In place of calculations or measurements, all entries below give a machine-learned model's estimate of what the named method would yield. Some random noise has been added.

ML-predicted r2SCAN segregation energy per atom (most stable interface position minus a position inside the semiconductor) for As occupying one Si site at the interface that Si(110) forms with FeB4 (remark: an idealized interface): -0.98 eV.
Evaluating the binding energy (separated minus paired, all defects neutral) for a complex of a single Fe interstitial and Nb at an interstitial site at nearest-neighbour separation in germanium with ML-predicted HSE06 gives about 1.7 eV.
Going by ML-predicted HSE06, the incremental binding energy (separate cluster and interstitial minus the combined complex, all neutral) for the vacancy-centred Mg2V cluster in germanium with the Pt_i defect attached should be about 2.2 eV.
Evaluating the separation energy per unit area (after relaxation, impurity kept on the side that minimizes the energy) for Pt(111) in contact with Al2O3(11-20) (corundum structure) across an interface containing 2.8 atoms/nm² of F (remark: not checked against measurements) with ML-predicted r2SCAN gives 0.9 J/m2.
The value we adopt for the ML-predicted HSE06 pairing energy (isolated neutral defects minus neutral pair, positive if bound) of an interstitial S atom and the Ca_Al substitutional defect on neighbouring sites in θ-Al2O3 is 2.01 eV.
Note that the ML-predicted HSE06 pair binding energy (neutral charge states, negative if unbound) for GaP (F-43m) containing interstitial S and one Ti atom in an interstitial position as nearest neighbours is 1.7 eV.
The interstitial trapping energy for interstitial Fe attached to the vacancy-dopant cluster Ga4V in Ge (Fd-3m) (remark: all defects neutral), according to ML-predicted HSE06, is 2.26 eV.
Turning to a single Au interstitial adjacent to a substitutional Ti atom in Ge (Fd-3m), the ML-predicted HSE06 binding energy (neutral pair relative to its separate neutral parts, positive if bound) amounts to about 2.0 eV.
The interfacial dopant segregation energy for an extra Ru atom between lattice sites at the interface between Rh2Si and Si(110) (remark: an idealized interface), according to ML-predicted r2SCAN, is -2.2 eV.
